Surrogate-model predictions

Q: What does ML-estimated r2SCAN give for C hopping via vacancies in HfO2 (P21/c) (monoclinic, on O's site, paired with a vacancy of O, charge -2)?
A: The kinetic barrier to long-range diffusion is 3.23 eV.